Estimated by a model fitted to DFT

When F on Te's site next to a vacancy of Te in zinc-blende CdTe in F-43m is calculated with ML-predicted HSE (remark: shallow levels aren't counted), the trap depth Ec − Et (-1/+1) is 0.04 eV.
We ran estimated HSE on the Cu–Ga complex (Cu_Mg–Ga_O) in rocksalt MgO (remark: shallow levels aren't counted) and found that its trap level Et − Ev (+3/+4) is 1.72 eV.
We ran estimated HSE on the C–Cu complex (C_Al–Cu_i) in α-Al2O3 and found that its binding energy of the complex ((C_Al-Cu_i)[-3] from C_Al[-3] + Cu_i[0], positive means attraction) is 4.67 eV.
We ran ML-HSE on the C–N complex (C_Ge–N_Ge) in zincblende Si0.5Ge0.5 in F-43m (modeled as an ordered alloy) (remark: shallow levels aren't counted) and found that its trap depth Ec − Et (-1/0) is 0.38 eV.
We ran surrogate HSE on the Ni–Mn complex (Ni_Al–Mn_i) in wurtzite AlN in P63mc and found that its binding energy of the complex ((Ni_Al-Mn_i)[0] from Ni_Al[-1] + Mn_i[+1], positive means attraction) is 1.44 eV.
When the Sr–H complex (Sr_Si–H_i) in β-Si3N4 is calculated with ML-predicted HSE (remark: shallow levels aren't counted), the trap level Et − Ev (-3/-1) is 4.94 eV.
We ran surrogate HSE on the C–Ga complex (C_La–Ga_O) in hexagonal La2O3 in P-3m1 and found that its binding energy of the complex (n-type limit, EF = Ec, positive means attraction) is 0.39 eV.
When the C–Ca complex (C_O–Ca_In) in cubic In2O3 is calculated with ML-estimated HSE, the binding energy of the complex ((C_O-Ca_In)[+3] from C_O[+4] + Ca_In[-1], positive means attraction) is 1.85 eV.
When the Ag–Li complex (Ag_Hf–Li_Hf) in monoclinic HfO2 is calculated with surrogate HSE, the binding energy of the complex (neutral pair from neutral constituents, positive means attraction) is 1.16 eV.
We ran ML-predicted HSE on the Cu–O complex (Cu_Zr–O_Zr) in baddeleyite (ZrO2) and found that its binding energy of the complex (EF = Ev + Eg/2, positive means attraction) is 0.88 eV.
When Al on Ge's site next to Zn on Ge's site in diamond-cubic Ge in Fd-3m is calculated with ML-estimated HSE, the binding energy of the complex ((Al_Ge-Zn_Ge)[-2] from Al_Ge[-1] + Zn_Ge[-2] + h⁺, positive means attraction) is -0.41 eV.
We ran ML-predicted r²SCAN on Al diffusing interstitially in β-Ga2O3 (charge state +1) and found that its migration barrier is 1.19 eV.
We ran ML-estimated HSE on Ga on O's site next to interstitial Na in α-quartz SiO2 in P3221 and found that its binding energy of the complex ((Ga_O-Na_i)[+3] from Ga_O[+2] + Na_i[+1], positive means attraction) is -0.79 eV.
We ran ML-estimated HSE on the Cl–Co complex (Cl_C–Co_Si) in 4H-SiC and found that its binding energy of the complex (n-type limit, EF = Ec, positive means attraction) is 1.58 eV.
We ran ML-predicted HSE on the Se–C complex (Se_As–C_i) in cubic GaAs and found that its binding energy of the complex ((Se_As-C_i)[0] from Se_As[+1] + C_i[-1], positive means attraction) is 0.66 eV.
We ran estimated HSE on the Ni–Sn complex (Ni_Ga–Sn_Ga) in α-GaN (remark: shallow levels aren't counted) and found that its trap level Et − Ev (0/+1) is 0.51 eV.